Source of all values: a machine-learned model estimating the named method's output, not calculations or measurements. Some random noise has been added.

When the Zr interstitial paired with a single As atom replacing Al at nearest-neighbour distance in α-Al2O3 is treated with ML-HSE06, the binding energy (neutral pair relative to its separate neutral parts, positive if bound) is about 4.6 eV.
The table lists the ML-r2SCAN best-site segregation energy (interface minus semiconductor interior) for a substitutional Ga atom at the Y/Ge(111) interface (remark: an idealized interface) as about -0.3 eV.
For the complex binding energy (sum of the two neutral formation energies minus that of the neutral pair) of a defect pair in Ge with a substitutional Mn atom next to Pt occupying one Ge site, ML-HSE06 yields about 0.80 eV.
With ML-HSE06, the defect-defect binding energy for the nearest-neighbour pair of a single Ni interstitial and Ti at an interstitial site in TiO2 (I41/amd) (remark: all defects neutral) is -0.2 eV.
Result for Pt at an interstitial site in the first coordination shell of the Sc interstitial in ZnTe, ML-HSE06 level, binding energy (cost of moving the two defects far apart, all species neutral): 1.2 eV.
The ML-r2SCAN+rVV10 number for the relaxed work of separation (cost per unit area of detaching the film, with the impurity on the more favourable face) of the Pb(111)/Ti-ended Ti2AlC(0001) (211 MAX structure) interface with Cl at a dose of 1.1e15 cm^-2 (remark: this method has passed no lab check, and failed one on pairs that react) is about 0.4 J/m2.
For a system consisting of Co(0001) bonded to baddeleyite-type ZrO2(001) with 3.7e14 H atoms per square centimetre in between (remark: not checked against measurements), the ML-r2SCAN separation energy per unit area (after relaxation, impurity kept on the side that minimizes the energy) is 1.56 J/m2.
ML-r2SCAN+rVV10 relaxed adhesion energy (work per area to split the interface, minimized over which surface keeps the impurity) for the NiAl(110)/fluorite-type CoSi2(110) interface after the addition of Cl at 5.9 atoms per nm² (remark: this method has passed no lab check, and failed one on pairs that react): 0.40 J/m2.
The entry for Zn at a site normally held by Si at an interface site in the PtZn (relaxed from COD 1522602)/Si(001) stack (remark: an idealized interface) records the ML-r2SCAN dopant segregation energy (best interface site relative to the semiconductor interior, negative if the interface is preferred) as -2.40 eV.
For the defect-pair binding energy (all species neutral, positive for attraction) of the nearest-neighbour configuration of one Hf atom in an interstitial position and O on a host lattice site in C (Fd-3m), ML-HSE06 yields 7.2 eV.
Modelling In(101) on N-ended Ta2N(-12-11) (ε-Fe2N structure) with Si at 0.82 monolayer coverage trapped beneath the film (remark: this method has passed no lab check, and failed one on pairs that react) with ML-r2SCAN+rVV10, one finds that the relaxed separation work is 1.1 J/m2.
The ML-HSE06 result for the neutral binding energy (referenced to the two isolated neutral defects, positive if pairing is favoured) of SiGe, ordered as zinc blende (the real alloy is random) with W substituting for Ge sitting right next to the Mn_Ge substitutional defect is about 1.00 eV.
Evaluating the pair binding energy for Cl at a site normally held by Te and one Zn atom in an interstitial position side by side in zinc-blende ZnTe (remark: all defects neutral) with ML-HSE06 gives 0.7 eV.
When the amorphous Ho2Si2O7/Si(001) interface with an extra Au atom between lattice sites (remark: an idealized interface; a learned potential made the glass) is treated with ML-r2SCAN, the solute segregation energy (energy with the dopant at its preferred interface site less that with it in the semiconductor) is -1.2 eV.
Checked the ML-HSE06 vacancy-dopant cluster binding energy (amount by which the neutral cluster lies below all its isolated neutral parts) for a vacant site bordered by one Al and two N in substitutional positions in Ge (Fd-3m) and got 3.8 eV.
Next is the In-on-Zr substitution and Sb occupying one O site side by side in HfZrO4, where ML-HSE06 puts the neutral complex binding energy at about 2.6 eV.
For Pd(111) deposited over Zr at 0.45 monolayer coverage on polar orthorhombic hafnia-type ZrO2(110) (remark: not checked against measurements), we find the ML-r2SCAN relaxed interfacial work of separation to be about 1.89 J/m2.
